InSiO₃ [P3̄1m] / ML-r²SCAN / electronic part of the relative permittivity (εel) 3.5
amorphous Ta2O5 on SiGe3 / ML-r²SCAN with hybrid band edges (remark: a learned potential made the glass; this method failed a lab check) / electron injection barrier 1.2 eV
RhGa₂Pd₆ [P6̄2m] / ML-r²SCAN / formation energy from the elements -0.4 eV per atom
P42/nmc Nb4O5(100) on P-3m1 SrMg2As2(0001) / ML-r²SCAN+rVV10 with HSE06 band edges (remark: this method failed a lab check) / n-type Schottky barrier height 0.6 eV